Predictions of a model fitted to DFT (not first-principles results)

Formula & Functional & Remark & Conduction-band offset (second layer minus the first layer) [eV] \\
\hline
SiGe (Ge content 6.25%)/In$_{0.3125}$Ga$_{0.6875}$P$_{0.9375}$Sb$_{0.0625}$ heterojunction grown on In$_{0.625}$Al$_{0.375}$P(001) & ML-HSE06 + spin-orbit coupling & this method failed a lab check & 0.75 \\
MgSe/AlGaAs (Al content 56.25%) heterojunction grown on MgSe(110) & ML-HSE06 + spin-orbit coupling & this method failed a lab check & -0.25 \\
Al0.1875Ga0.8125As0.125Sb0.875/Al0.4375Ga0.5625As0.5Sb0.5 on GaAs0.25Sb0.75(001) & ML-HSE06 + spin-orbit coupling & this method failed a lab check & -0.04 \\
InAs0.125P0.875/In0.6875Al0.3125As0.1875P0.8125 on InP(001) & ML-HSE06 + spin-orbit coupling & this method failed a lab check & 0.39 \\
In$_{0.125}$Al$_{0.875}$P$_{0.25}$Sb$_{0.75}$/AlAsSb (Sb content 43.75%) heterojunction grown on In$_{0.625}$Al$_{0.375}$As(001) & ML-HSE06 + spin-orbit coupling & this method failed a lab check & -0.08 \\
ZnSSe (Se content 62.5%)/MgSSe (Se content 12.5%) heterojunction grown on Si(110) & ML-HSE06 + spin-orbit coupling & this method failed a lab check & 0.50 \\
HgCdS (Hg content 43.75%)/GaAs heterojunction grown on GaSb(001) & ML-HSE06 + spin-orbit coupling & this method failed a lab check & 0.31 \\
In$_{0.4375}$Ga$_{0.5625}$As$_{0.6875}$Sb$_{0.3125}$/Al$_{0.5}$Ga$_{0.5}$As$_{0.25}$Sb$_{0.75}$ heterojunction grown on GaSb(110) & ML-HSE06 + spin-orbit coupling & this method failed a lab check & 0.94 \\